Estimates, from a fitted model

compound | ML-estimated static dielectric constant
LaMnAlO4, 18.4
Ba0.02Sr1.98MgSi2O7, 8.1
NaNbZnO4, 13.0
Rh1.5Al0.5O3, 11.2
LiTaZnO4, 14.8
Ba2NbN3 [C2/c, monoclinic], 20.2
Y2Be3N4, 20.6
Ag2CeP2, 20.3